Ga0.6875Al0.3125Sb/InAs0.25P0.625Sb0.125 (substrate: InAs(110)) was studied in ML-HSE06 + SOC (remark: this method failed a lab check), where its conduction band offset ΔE_c (positive if lower in Al0.3125Ga0.6875Sb) equals -0.97 eV.
Within ML-HSE06 + SOC, Ga0.8125In0.1875As/Al0.3125Ga0.6875As0.75P0.25 (substrate: GaAs(001)) (remark: this method failed a lab check) is found to have a conduction band offset ΔE_c (positive if lower in In0.1875Ga0.8125As) of 0.52 eV.
AlN/In0.125Al0.5625Ga0.3125N (substrate: InN(0001)) was studied in ML-HSE06 + SOC (remark: this method failed a lab check), where its conduction band offset ΔE_c (positive if lower in AlN) equals -0.84 eV.
Within ML-HSE06 + SOC, Ga0.5Al0.5Sb/Cd0.9375Hg0.0625Se (substrate: GaSb(110)) (remark: this method failed a lab check) is found to have a conduction band offset ΔE_c (positive if lower in Al0.5Ga0.5Sb) of -1.17 eV.
Al0.5625Ga0.4375As0.9375P0.0625/GaAs0.5625P0.4375 on GaAs(110) was studied in ML-HSE06 + SOC (remark: this method failed a lab check), where its conduction band offset ΔE_c (positive if lower in Al0.5625Ga0.4375As0.9375P0.0625) equals -0.15 eV.
AlAs0.125P0.875/Al0.6875Ga0.3125P on GaP(001) was studied in ML-HSE06 + SOC (remark: this method failed a lab check), where its conduction band offset ΔE_c (positive if lower in AlAs0.125P0.875) equals 0.20 eV.
Al0.0625In0.9375P/GaAs (substrate: InP(110)) was studied in ML-HSE06 + SOC (remark: this method failed a lab check), where its conduction band offset ΔE_c (positive if lower in In0.9375Al0.0625P) equals -0.34 eV.
GaSb/Cd0.3125Mg0.6875S0.4375Se0.5625 on Zn0.375Cd0.625Se(001) was studied in ML-HSE06 + SOC (remark: this method failed a lab check), where its conduction band offset ΔE_c (positive if lower in GaSb) equals -0.20 eV.
Within ML-HSE06 + SOC, Ge/AlSb0.1875As0.8125 (substrate: AlAs0.125P0.875(001)) (remark: this method failed a lab check) is found to have a conduction band offset ΔE_c (positive if lower in Ge) of -0.43 eV.
In0.125Al0.6875Ga0.1875N/GaN (substrate: In0.0625Ga0.9375N(0001)) was studied in ML-HSE06 + SOC (remark: this method failed a lab check), where its conduction band offset ΔE_c (positive if lower in In0.125Al0.6875Ga0.1875N) equals -0.42 eV.
Within ML-HSE06 + SOC, In0.3125Al0.1875Ga0.5P/Ga0.4375Al0.5625As (substrate: Ge(110)) (remark: this method failed a lab check) is found to have a conduction band offset ΔE_c (positive if lower in In0.3125Al0.1875Ga0.5P) of 0.04 eV.
Within ML-HSE06 + SOC, In0.4375Ga0.5625As/Hg0.25Mg0.75Se on GaAs(001) (remark: this method failed a lab check) is found to have a conduction band offset ΔE_c (positive if lower in In0.4375Ga0.5625As) of 0.14 eV.
Ge0.65625Si0.34375/Al0.5In0.5As (substrate: Si0.375Ge0.625(001)) was studied in ML-HSE06 + SOC (remark: this method failed a lab check), where its conduction band offset ΔE_c (positive if lower in Si0.34375Ge0.65625) equals 0.09 eV.
Within ML-HSE06 + SOC, InSb0.375P0.625/GaSb (substrate: GaAs(110)) (remark: this method failed a lab check) is found to have a conduction band offset ΔE_c (positive if lower in InP0.625Sb0.375) of 0.47 eV.
ZnSe/CdSe on GaSb(001) was studied in ML-HSE06 + SOC (remark: this method failed a lab check), where its conduction band offset ΔE_c (positive if lower in ZnSe) equals -0.48 eV.
AlSb0.375As0.625/GaSb0.375P0.625 (substrate: InP(001)) was studied in ML-HSE06 + SOC (remark: this method failed a lab check), where its conduction band offset ΔE_c (positive if lower in AlAs0.625Sb0.375) equals -0.16 eV.
Cd0.75Mg0.25S0.5Se0.5/InAs0.625P0.375 on InP(001) was studied in ML-HSE06 + SOC (remark: this method failed a lab check), where its conduction band offset ΔE_c (positive if lower in Cd0.75Mg0.25S0.5Se0.5) equals -0.26 eV.
Within ML-HSE06 + SOC, Si/Si0.5Ge0.4375Sn0.0625 on Si0.95Ge0.05(001) (remark: this method failed a lab check) is found to have a conduction band offset ΔE_c (positive if lower in Si) of 0.16 eV.
Within ML-HSE06 + SOC, GaSb0.875As0.125/ZnSe (substrate: InP(001)) (remark: this method failed a lab check) is found to have a conduction band offset ΔE_c (positive if lower in GaAs0.125Sb0.875) of -0.23 eV.
Within ML-HSE06 + SOC, GaP0.875As0.125/InAs (substrate: GaAs(001)) (remark: this method failed a lab check) is found to have a conduction band offset ΔE_c (positive if lower in GaAs0.125P0.875) of -0.70 eV.
AlSb/Mg0.5Zn0.5Te (substrate: GaSb(001)) was studied in ML-HSE06 + SOC (remark: this method failed a lab check), where its conduction band offset ΔE_c (positive if lower in AlSb) equals 0.12 eV.
Ga0.125In0.875As/Cd0.5Hg0.5Se (substrate: In0.625Al0.375As(001)) was studied in ML-HSE06 + SOC (remark: this method failed a lab check), where its conduction band offset ΔE_c (positive if lower in In0.875Ga0.125As) equals -0.32 eV.
Within ML-HSE06 + SOC, In0.6875Al0.3125As0.875P0.125/Zn0.625Mg0.375Se on InP(001) (remark: this method failed a lab check) is found to have a conduction band offset ΔE_c (positive if lower in In0.6875Al0.3125As0.875P0.125) of 0.39 eV.
Within ML-HSE06 + SOC, In0.3125Ga0.6875As0.9375P0.0625/GaAs on GaAs(001) (remark: this method failed a lab check) is found to have a conduction band offset ΔE_c (positive if lower in In0.3125Ga0.6875As0.9375P0.0625) of 0.26 eV.